Estimates, from a fitted model

Table. ML-estimated band gap [eV].
Pb0.4Ca0.3Sr0.285Ba0.015MoO4, 3.50
Cd0.9Ga0.1O, 2.65
BiGd2ClO4, 2.88
Bi13Se17Br3, 0.71
Li0.08I0.92, 1.36
C2O7Rh2Ru, 2.13
CdSrGeSe4, 2.45
Fe1.65Cu0.35O3, 1.55
Fe0.99Mg0.01O, 1.61
YPSe2.8S1.2, 2.21
Sn0.45Ca0.55Se, 1.10
CuCdSe2 (space group No. 122), 1.05
TmCu3Se3, 0.90
TmCu3Te2.97Se0.03, 0.28
Hg6Rb2Se7, 1.09
Sr0.2Pb0.8Se, 0.69
Sr1.98Ba0.02Si, 1.16
Sn3TeO6, 2.78
Gd1.4Sc0.6Se3, 1.02
ZrH5Br3O5 (space group No. 2), 3.77
Nb1.8Ta0.2Tl4Te11, 0.57
Cd3SbN, 0.19
Eu0.75Ba0.25AuF4, 3.11
AlSb0.1P0.9, 2.02